Output of a DFT surrogate (not calculations):

Within ML-r2SCAN+rVV10, BeRb2SiS4 (No. 70) is found to have a hole effective mass of 1.83 m0. the GaBa2LiS4(1 0 1) surface (No. 11) (from the bulk band edges) was studied in ML-hybrid DFT (HSE06), where its ionisation energy equals 4.98 eV.